Estimated by a model fitted to DFT

Task: estimate the ML-predicted r2SCAN+rVV10 result for TaB$_{2}$ (0001) (P6/mmm) on PtSb (10$\bar{1}$0) (P6$_{3}$/mmc).
Answer: work of separation W$_{sep}$ 3.26 J m-2

Task: estimate the ML-predicted r2SCAN+rVV10 result for CaSO$_{4}$ (100) (Cmcm) on RbSmO$_{2}$ (0001) (R$\bar{3}$m).
Answer: work of separation W$_{sep}$ 0.38 J m-2